Surrogate-model predictions

When the cubic SrPd2(111)/hexagonal PbI2(0001) interface is calculated with estimated r²SCAN+rVV10 (remark: this method failed a lab check: work of separation), the work of separation is 0.77 J/m². When P213 CoSi(100) on I4/mmm Ca4Bi2O(001) is calculated with estimated r²SCAN+rVV10 (remark: this method failed a lab check: work of separation), the work of separation is 1.27 J/m². When R-3 MgPSe3(0001) on I41/a SrWO4(101) is calculated with estimated r²SCAN+rVV10, the work of separation is 0.28 J/m². When the L12 ScRh3(100)/orthorhombic AlInN2(110) [wurtzite (10-10)] interface is calculated with estimated r²SCAN+rVV10 (remark: this method failed a lab check: work of separation), the work of separation is 2.83 J/m². When a Ce(001) coating on BN(0001) (layered boron nitride structure) is calculated with estimated r²SCAN+rVV10 (remark: this method failed its lab check), the work of separation is 0.29 J/m². We ran estimated r²SCAN+rVV10 on the trigonal CaCd2Sb2(10-11)/monoclinic HfSe3(001) interface and found that its work of separation is 0.47 J/m². We ran estimated r²SCAN+rVV10 on the bcc Li(100)/hexagonal SrCuAs(10-12) interface (remark: this method failed a lab check: work of separation) and found that its work of separation is 1.08 J/m². We ran estimated r²SCAN+rVV10 on the cubic MgPd(111)/B2 PrMg(100) interface and found that its work of separation is 2.58 J/m². We ran estimated r²SCAN+rVV10 on Cmcm V2B3(010) on Pa-3 PtAs2(110) (remark: this method failed a lab check: work of separation) and found that its work of separation is 3.53 J/m². We ran estimated r²SCAN+rVV10 on the hexagonal Ta4AlC3(0001)/cubic Si(100) interface (remark: this method failed a lab check: work of separation) and found that its work of separation is 3.86 J/m². We ran estimated r²SCAN+rVV10 on the hexagonal TiB2(10-11)/orthorhombic HfTe5(010) interface and found that its work of separation is 0.77 J/m². We ran estimated r²SCAN+rVV10 on Fm-3m HgPo(100) on F-43m BP(110) (remark: this method failed a lab check: work of separation) and found that its work of separation is 1.16 J/m². We ran estimated r²SCAN+rVV10 on the tetragonal MoO2(001)/fcc Au(111) interface and found that its work of separation is 1.4 J/m². When the D022 NbGa3(112)/hexagonal ZnO(11-20) interface is calculated with estimated r²SCAN+rVV10 (remark: this method failed a lab check: work of separation), the work of separation is 1.94 J/m². We ran estimated r²SCAN+rVV10 on Sc(0001) on TiAl-ended Ti3AlC(001) (antiperovskite structure) (remark: this method has passed no lab check, and failed one on pairs that react) and found that its work of separation is 3.02 J/m². When the cubic CoSi(100)/face-centered cubic Ag(111) interface is calculated with estimated r²SCAN+rVV10, the work of separation is 2.24 J/m². We ran estimated r²SCAN+rVV10 on the cubic Sc3InN(100)/TiO2(100) (P42/mnm) interface (remark: this method failed a lab check: work of separation) and found that its work of separation is 2.26 J/m². When Im-3m Nb(110) on Pnma BiCuS2(001) is calculated with estimated r²SCAN+rVV10 (remark: this method failed a lab check: work of separation), the work of separation is 3.13 J/m². When the trigonal Ni2In3(10-10)/orthorhombic Pd7Se4(010) interface is calculated with estimated r²SCAN+rVV10, the work of separation is 2.46 J/m². We ran estimated r²SCAN+rVV10 on C2/m Ni3Sn4(001) on Pm-3n V3Si(100) and found that its work of separation is 2.96 J/m². When Fm-3m Al(100) on P63/mmc Mg(0001) is calculated with estimated r²SCAN+rVV10, the work of separation is 1.61 J/m². We ran estimated r²SCAN+rVV10 on a Ce(111) coating on O-terminated PdCoO2(0001) (delafossite structure) (remark: this method has passed no lab check, and failed one on pairs that react) and found that its work of separation is 5.19 J/m². When the rhombohedral NiS(02-21)/cubic TaIr3(100) interface is calculated with estimated r²SCAN+rVV10, the work of separation is 3.47 J/m². When P-31c Ti6O(0001) on P3121 AlPO4(0001) is calculated with estimated r²SCAN+rVV10 (remark: this method failed a lab check: work of separation), the work of separation is 2.44 J/m². We ran estimated r²SCAN+rVV10 on the cubic AuZn(100)/hexagonal YCu5(10-10) interface and found that its work of separation is 3.05 J/m². We ran estimated r²SCAN+rVV10 on Pm-3n Nb3Pt(110) on C2/m SrBi2O4(100) (remark: this method failed a lab check: work of separation) and found that its work of separation is 1.64 J/m². When I4/mcm W5Si3(101) on Cmcm MgTi2O5(001) is calculated with estimated r²SCAN+rVV10 (remark: this method failed a lab check: work of separation), the work of separation is 1.97 J/m². When P-6m2 WN(10-10) on R-3m RbLaS2(10-14) is calculated with estimated r²SCAN+rVV10 (remark: this method failed a lab check: work of separation), the work of separation is 0.79 J/m². When the tetragonal HfH2(101)/orthorhombic SrHfO3(010) interface is calculated with estimated r²SCAN+rVV10 (remark: this method failed a lab check: work of separation), the work of separation is 1.54 J/m². We ran estimated r²SCAN+rVV10 on I4/mcm Nb5Si3(100) on Fm-3m Al(100) and found that its work of separation is 3.55 J/m². We ran estimated r²SCAN+rVV10 on the CsCl-type HoHg(100)/C15 LuIr2(111) interface and found that its work of separation is 3.93 J/m². When P63/mmc BaNiO3(11-20) on Pna21 BeSiN2(010) is calculated with estimated r²SCAN+rVV10, the work of separation is 1.66 J/m².